DyTi3Ga4Co2Ni2 (P-62m) was studied in ML-r²SCAN, quasi-harmonic to first order, where its direction-averaged linear expansion coefficient α_L(300 K) computed with the r2SCAN functional equals 11 10⁻⁶/K.
Within ML-r²SCAN, quasi-harmonic to first order, BaAg3Zn (P63/mmc) is found to have a direction-averaged linear expansion coefficient α_L(300 K) computed with the r2SCAN functional of 21 10⁻⁶/K.
Within ML-r²SCAN, quasi-harmonic to first order, BaMn2As2 (barium manganese arsenide) (P-3m1) is found to have a direction-averaged linear expansion coefficient α_L(300 K) computed with the r2SCAN functional of 12 10⁻⁶/K.
Within ML-r²SCAN, quasi-harmonic to first order, CsNa4Ca4(AsO4)4F (I-4) is found to have a direction-averaged linear expansion coefficient α_L(300 K) computed with the r2SCAN functional of 18 10⁻⁶/K.
Within ML-r²SCAN+rVV10, ZrTeS4 (C2/m) is found to have an α_V/3 at 300 K of 15 10⁻⁶/K.
Lu2W2O9 (P21212) was studied in ML-r²SCAN+rVV10, quasi-harmonic to first order, where its direction-averaged linear expansion coefficient α_L(300 K) computed with the r2SCAN functional equals 6 10⁻⁶/K.
Within ML-r²SCAN+U, MnFeO2 (R-3m) is found to have an α_V/3 at 300 K of 11 10⁻⁶/K.
Within ML-r²SCAN+U, CsW3IO12 (Pc) is found to have an α_V/3 at 300 K of 11 10⁻⁶/K.
Ta2Al18Ga4Fe2Sb3 (R3m) was studied in ML-r²SCAN, where its α_V/3 at 300 K equals 12 10⁻⁶/K.
Within ML-r²SCAN, PtPd2 (Fm-3m) is found to have an α_V/3 at 300 K of 11 10⁻⁶/K.
ZrFeAl2 (Cmcm) was studied in ML-r²SCAN, quasi-harmonic to first order, where its direction-averaged linear expansion coefficient α_L(300 K) computed with the r2SCAN functional equals 9 10⁻⁶/K.
Within ML-r²SCAN, quasi-harmonic to first order, ordered Mg0.375Cd0.125Hg0.5Pt (P3m1) is found to have a direction-averaged linear expansion coefficient α_L(300 K) computed with the r2SCAN functional of 13 10⁻⁶/K.
TiNiBi (F-43m) was studied in ML-r²SCAN, quasi-harmonic to first order, where its direction-averaged linear expansion coefficient α_L(300 K) computed with the r2SCAN functional equals 12 10⁻⁶/K.
Within ML-r²SCAN, CuSbOSe (Pmc21) is found to have an α_V/3 at 300 K of 15 10⁻⁶/K.
MgTeN2 (Pna21) was studied in ML-r²SCAN, where its α_V/3 at 300 K equals 7 10⁻⁶/K.
Within ML-r²SCAN, quasi-harmonic to first order, KNaTlGaF6 (F-43m) is found to have a direction-averaged linear expansion coefficient α_L(300 K) computed with the r2SCAN functional of 30 10⁻⁶/K.
CBi (P-3) was studied in ML-r²SCAN, quasi-harmonic to first order, where its direction-averaged linear expansion coefficient α_L(300 K) computed with the r2SCAN functional equals 11 10⁻⁶/K.
ZnSn2 (P-3m1) was studied in ML-r²SCAN+rVV10, where its α_V/3 at 300 K equals 21 10⁻⁶/K.
Within ML-r²SCAN, NaGaSe2 (I-42d) is found to have an α_V/3 at 300 K of 14 10⁻⁶/K.
Within ML-r²SCAN, quasi-harmonic to first order, Hf2TiV3S6 (Pmc21) is found to have a direction-averaged linear expansion coefficient α_L(300 K) computed with the r2SCAN functional of 10 10⁻⁶/K.
Zr2ScGaC2O11 (Cmc21) was studied in ML-r²SCAN, quasi-harmonic to first order, where its direction-averaged linear expansion coefficient α_L(300 K) computed with the r2SCAN functional equals 4 10⁻⁶/K.
Within ML-r²SCAN, Ge2InC (R-3) is found to have an α_V/3 at 300 K of 7 10⁻⁶/K.
FeCu3 (Pm-3m) was studied in ML-r²SCAN, where its α_V/3 at 300 K equals 14 10⁻⁶/K.
In3Te4 (I4/mmm) was studied in ML-r²SCAN, quasi-harmonic to first order, where its direction-averaged linear expansion coefficient α_L(300 K) computed with the r2SCAN functional equals 18 10⁻⁶/K.
Within ML-r²SCAN, Si3W (Immm) is found to have an α_V/3 at 300 K of 6 10⁻⁶/K.
Within ML-r²SCAN, quasi-harmonic to first order, HfZrAgSb3 (R3m) is found to have a direction-averaged linear expansion coefficient α_L(300 K) computed with the r2SCAN functional of 13 10⁻⁶/K.
Within ML-r²SCAN, ordered MgSi0.25Ge0.75As2O8 (P21/m) is found to have an α_V/3 at 300 K of 5 10⁻⁶/K.
Within ML-r²SCAN, Sr2AgP (R-3m) is found to have an α_V/3 at 300 K of 17 10⁻⁶/K.
Within ML-r²SCAN+U, ZnNi3O4 (Pm-3m) is found to have an α_V/3 at 300 K of 10 10⁻⁶/K.
MgB9Pd (R-3m) was studied in ML-r²SCAN, where its α_V/3 at 300 K equals 6 10⁻⁶/K.
NaSr3BiO6 (R-3c) was studied in ML-r²SCAN, quasi-harmonic to first order, where its direction-averaged linear expansion coefficient α_L(300 K) computed with the r2SCAN functional equals 14 10⁻⁶/K.
Within ML-r²SCAN, quasi-harmonic to first order, Ti2Sn (I4/mcm) is found to have a direction-averaged linear expansion coefficient α_L(300 K) computed with the r2SCAN functional of 10 10⁻⁶/K.